Rough figures, taken from calculations and perturbed at random

{"formula": "rock-salt MgO", "case": "V_Mg-V_Mg pair", "xc": "approximate HSE06", "remark": "the host may rearrange around v_Mg–v_Mg(+1); a lower state of v_Mg–v_Mg(+1) may be missing", "pair binding energy (v_Mg(0) + v_Mg(+1) → v_Mg–v_Mg(+1)) [eV]": 1.02}
{"formula": "α-Al2O3", "case": "F in place of one O atom paired with a F atom occupying an O site", "xc": "approximate HSE06", "binding energy evaluated at the conduction band's bottom [eV]": 0.81}
{"formula": "4H-SiC", "sg": "P63mc", "case": "B substitutional on Si paired with a vanadium substitutional on Si", "xc": "approximate DFT-HSE06", "pair binding energy (positive = bound) for neutral defects [eV]": 1.37}
{"formula": "monoclinic ZrO2", "case": "Y at a site normally held by Zr as a nearest neighbour of F on the O sublattice", "xc": "approximate HSE06", "charge transition level (0/-1) below the conduction band minimum [eV]": -0.01}
{"formula": "β-Ga2O3", "sg": "C2/m", "case": "complex of a N_O substitution and substitutional N on the O sublattice", "xc": "approximate HSE06", "complex binding energy with E_F at mid-gap [eV]": 1.95}
{"formula": "monoclinic HfO2", "sg": "P21/c", "case": "Y on Hf's site next to interstitial Li", "xc": "approximate HSE06", "remark": "some electrons of Y_Hf–Li_i(-2) may be the host's own", "thermodynamic 0/-2 level above the valence band [eV]": 5.58}
{"formula": "HfZrO4", "sg": "Pc", "case": "Al on Zr's site next to Sc on Hf's site, an ordered alloy", "xc": "approximate HSE06", "remark": "Al_Zr–Sc_Hf can rearrange into a lower defect", "binding energy for E_F pinned at the conduction band's bottom [eV]": 0.09}
{"formula": "Sc2O3", "case": "Ta_int with charge +5, bixbyite", "xc": "approximate r2SCAN", "remark": "r2SCAN's barrier changed by -0.33 eV from the smaller supercell to the larger, so it may not be converged in the cell's size", "migration barrier (in all three dimensions) [eV]": 3.41}
{"formula": "diamond", "case": "Cu(i), q = 0, unpaired electrons: 1", "xc": "approximate r2SCAN", "migration barrier (in all three dimensions) [eV]": 0.39}
{"formula": "InGaZnO4", "sg": "P2/m", "case": "Al_Zn-Sn_In complex, an ordered alloy", "xc": "approximate HSE06", "binding energy when E_F lies at mid-gap [eV]": -0.39}
{"formula": "h-BN", "sg": "P63/mmc", "case": "nearest-neighbour pair of Mg occupying one B site and Si on the B sublattice", "xc": "approximate HSE06", "remark": "the host may rearrange around Mg_B–Si_B(-1)", "binding energy (positive if they attract) (Mg_B(-1) + Si_B(0) → Mg_B–Si_B(-1)) [eV]": 0.78}
{"formula": "bulk 2H-MoS2", "case": "substitutional W on the Mo site and substitutional Cl on the S site on neighbouring sites", "xc": "approximate HSE06", "binding energy (positive if they attract) (between neutral defects) [eV]": 0.13}
{"formula": "zinc-blende GaAs", "sg": "F-43m", "case": "nearest-neighbor pair of zinc on the gallium site and arsenic on the gallium site", "xc": "approximate HSE06", "0/-1 level below the conduction band minimum [eV]": 0.66}
{"formula": "zinc-blende GaP", "sg": "F-43m", "case": "nearest-neighbour configuration of a single Ga vacancy and substitutional Cd on the Ga site", "xc": "approximate HSE06", "remark": "Cd_Ga–v_Ga can rearrange into a lower defect; v_Ga can rearrange into a lower defect", "equilibrium binding energy at mid-gap [eV]": -0.05}
{"formula": "wurtzite GaN", "case": "first-neighbour pair formed by the In_Ga substitutional defect and a single Fe atom replacing Ga", "xc": "approximate HSE06", "complex binding energy, Fe_Ga(0) + In_Ga(0) + h⁺ → Fe_Ga–In_Ga(+1) [eV]": 0.19}
{"formula": "β-Si3N4", "case": "Ge in place of one Si atom paired with a N vacancy", "xc": "approximate HSE06", "0/-1 thermodynamic level below the CBM [eV]": 3.19}
{"formula": "wurtzite AlN", "case": "nearest-neighbor pair of Li substituting for Al and substitutional Li on the Al sublattice", "xc": "approximate HSE06", "remark": "Li_Al–Li_Al can rearrange into a lower defect", "binding energy (positive if they attract) (Li_Al(-1) + Li_Al(0) → Li_Al–Li_Al(-1)) [eV]": 0.85}
{"formula": "InGaAs2", "sg": "P-4m2", "case": "Si migration by the interstitial mechanism, ordered zinc-blende, charge +2", "xc": "approximate r2SCAN", "activation energy for migration (within the (0 0 1) plane) [eV]": 0.29}
{"formula": "WSe2", "sg": "P63/mmc", "case": "Pd interstitial [0], bulk 2H", "xc": "approximate r2SCAN", "energy barrier for diffusion (excluding formation) (within the (0 0 1) plane) [eV]": 0.47}
{"formula": "hafnon, HfSiO4", "case": "Au interstitial with charge +1", "xc": "approximate HSE06", "diffusion barrier (along [0 0 1]) [eV]": 0.09}
{"formula": "rhombohedral LaAlO3", "case": "1NN complex of the V_O defect with Ca at a site normally held by La", "xc": "approximate HSE06", "binding energy (positive if they attract) (Ca_La(-1) + v_O(0) → Ca_La–v_O(-1)) [eV]": -0.34}
{"formula": "Ir", "sg": "Fm-3m", "case": "B in interstitial configuration, fcc", "xc": "approximate r2SCAN", "activation energy for migration (in all three dimensions) [eV]": 2.3}
{"formula": "ZrSiO4", "sg": "I41/amd", "case": "first-neighbour pair formed by substitutional N on the O site and P at a site normally held by Si", "xc": "approximate HSE06", "remark": "the host may rearrange around N_O–P_Si(+3)", "ε(+3/+2) − E_V [eV]": 0.2}
{"formula": "InP", "sg": "F-43m", "case": "mobile interstitial O with charge 0, zinc-blende", "xc": "approximate HSE06", "migration energy (in all three dimensions) [eV]": 1.58}
{"formula": "c-In2O3", "case": "nearest-neighbor pair of an extra, interstitial O atom and a Si atom occupying an In site", "xc": "approximate HSE06", "pair binding energy (Si_In(+1) + O_i(+2) → Si_In–O_i(+3)) [eV]": 0.09}
{"formula": "zinc-blende ZnS", "sg": "F-43m", "case": "complex of a H atom at an interstitial site and a H interstitial", "xc": "approximate HSE06", "binding energy (positive if they attract) (Fermi level at the valence band's top) [eV]": -0.76}
{"formula": "SiGe, ordered as zinc blende (the real alloy is random)", "case": "Pt_i [0]", "xc": "approximate r2SCAN", "migration barrier (in all three dimensions) [eV]": 0.67}
{"formula": "bulk 2H-WS2", "case": "Ge_i carrying total charge 0", "xc": "approximate HSE06", "remark": "r2SCAN's barrier changed by -0.12 eV from the smaller supercell to the larger, so it may not be converged in the cell's size", "rate-limiting migration barrier (within the (0 0 1) plane) [eV]": 0.39}
{"formula": "silicon", "case": "complex of a P atom occupying a Si site and a Zn atom occupying a Si site", "xc": "approximate HSE06", "remark": "at or just beyond a band edge in HSE06", "+1/0 level, VBM-referenced [eV]": -0.34}
{"formula": "rutile SnO2", "case": "Zr_Sn bound to a nearest-neighbour Sn vacancy in charge state -4", "xc": "approximate r2SCAN", "energy barrier for diffusion (excluding formation) (in all three dimensions) [eV]": 3.56}
{"formula": "CdTe", "sg": "F-43m", "case": "interstitial Co atoms with charge +2, zinc-blende, unpaired electrons: 3", "xc": "approximate r2SCAN", "long-range migration barrier (in all three dimensions) [eV]": 0.75}
{"formula": "LiTaO3", "sg": "R3c", "case": "interstitial Si, q = +2, rhombohedral", "xc": "approximate r2SCAN", "activation energy for migration (in all three dimensions) [eV]": 2.82}